Estimates, from a fitted model

ML-estimated high-frequency dielectric constant:
Al0.64In0.0325C0.0975Ga0.23N = 4.29
CdSiAs4P2 = 12.6
Y(BO2)3 = 3.09
La(AsO3)3 = 3.24
CdBi2Se0.4Te3.6 = 23.2
BeSi2O5 = 2.43
europium triiodide = 5.5
Ba2BN2Cl (P2_1/m, No. 11) = 3.52
Pb1.83Mg0.12Nb1.88O6.39 (lead magnesium niobium oxide) = 5.8
KP4 (potassium phosphide) = 6.0
Lu0.53Sm0.47VO4 (lutetium samarium vanadium oxide) = 4.00
LiI3Cl6 = 4.11
RbNbGeO5 = 3.62